| Compound | Space group | Method | Bulk modulus B0 [GPa] |
|---|---|---|---|
| La2Zn10Cu7Ge3 | P-4m2, #115 | ML-r2SCAN+rVV10 | 108 |
| Mg2Fe2O5 | Pbam, #55 | ML-DFT-r2SCAN | 164 |